Approximate values from a learned model for known or invented materials (not simulated directly)

With ML-r2SCAN meta-GGA, we obtain for LiSnO(PO4) [P-1] (for T = 300 K) a median lifetime (heat carriers) of 7.1 ps.

With ML-r2SCAN meta-GGA, we obtain for TaPd4Sn3 [I4/mmm] an interband ε2 (2 eV) of 24.1.

Calculations on Rb6Ba2LaGa3As4 [I-4] with ML-r2SCAN meta-GGA yield a density of 4.07 g/cm³.

With ML-r2SCAN meta-GGA, we obtain for VNbS2 [Pbcm] a predicted band gap with spin-orbit coupling of 0.03 eV.

With ML-r2SCAN meta-GGA, we obtain for CaEu4F10 [Immm] a vibrational free energy (50 K) of 37.9 meV/atom.

With ML-r2SCAN meta-GGA, we obtain for SrNb9In3Cu3 [Cm] a Poisson ratio of 0.349.

Calculations on Dy2CoGe2 [C2/m] with ML-r2SCAN meta-GGA yield an elastic constant (C66) of 69.4 GPa.

With ML-r2SCAN with HSE06 band edges, we obtain for a nitrogen-on-tungsten antisite defect (N_W) in rocksaline MgWN2 (in the growth regime where the defect forms most readily) (remark: further charges may be stable) a formation energy with Fermi level at valence band top (charge -1) of 8.16 eV.

Calculations on BaRhAs2 [Fmm2] with ML-r2SCAN meta-GGA yield a daylight through a 10 nm film of 35.6 %.

Calculations on LiSbMn4Se8 [F-43m] with ML-r2SCAN meta-GGA yield an elastic constant (C12) of 52 GPa.

With ML-r2SCAN meta-GGA, we obtain for FeCo4Ni2CuB4 [Pm] a size of the spin polarisation at Fermi level of 0.7 %.

Calculations on Tb4RhGe [F-43m] with ML-r2SCAN meta-GGA yield a wavelength (dip in reflectance) of 622 nm.